Estimates for ideal, clean interfaces

{"formula": "monoclinic As2S3(010) grown on rhombohedral CsGeI3(11-20)", "xc": "ML-estimated r2SCAN+rVV10", "work of separation [J/m²]": 0.19}
{"formula": "Rh(001) on top of TiSi(210) (FeB type)", "xc": "ML-estimated r2SCAN+rVV10", "remark": "this method has passed no lab check, and failed one on pairs that react", "work of separation [J/m²]": 4.99}
{"formula": "AgMg(110) on top of LiF(110) (rock salt type)", "xc": "ML-estimated r2SCAN+rVV10", "remark": "this method failed a lab check: a work of adhesion's change between two substrates", "work of separation [J/m²]": 0.68}
{"formula": "tetragonal Ta3B2(100) grown on rock-salt NdTe(100)", "xc": "ML-estimated r2SCAN+rVV10", "work of separation [J/m²]": 2.35}
{"formula": "tetragonal ZrAl3(001) grown on monoclinic Pt3Si(11-1)", "xc": "ML-estimated r2SCAN+rVV10", "work of separation [J/m²]": 4.18}
{"formula": "P4/mmm TaRu(101) on R-3m KLaTe2(11-20)", "xc": "ML-estimated r2SCAN+rVV10", "remark": "this method failed a lab check: work of separation", "work of separation [J/m²]": 1.31}
{"formula": "Ca(111) on top of KCl(001) (rock salt type)", "xc": "ML-estimated r2SCAN+rVV10", "remark": "this method failed a lab check: a work of adhesion's change between two substrates", "work of separation [J/m²]": 0.22}
{"formula": "orthorhombic Pt2Ge3(201) grown on cubic AuZn(100)", "xc": "ML-estimated r2SCAN+rVV10", "work of separation [J/m²]": 2.15}
{"formula": "hexagonal Zr5Si3(0001) grown on tetragonal Na2HgO2(110)", "xc": "ML-estimated r2SCAN+rVV10", "remark": "this method failed a lab check: work of separation", "work of separation [J/m²]": 3.16}
{"formula": "Cmcm NiB(010) on P-3m1 Li2CeP2(0001)", "xc": "ML-estimated r2SCAN+rVV10", "remark": "this method failed a lab check: work of separation", "work of separation [J/m²]": 1.14}
{"formula": "rhombohedral RbSmO2(10-14) grown on trigonal La2O2Se(01-11)", "xc": "ML-estimated r2SCAN+rVV10", "work of separation [J/m²]": 0.78}
{"formula": "cubic LaMg(110) grown on orthorhombic PbZrO3(001)", "xc": "ML-estimated r2SCAN+rVV10", "remark": "this method failed a lab check: work of separation", "work of separation [J/m²]": 1.56}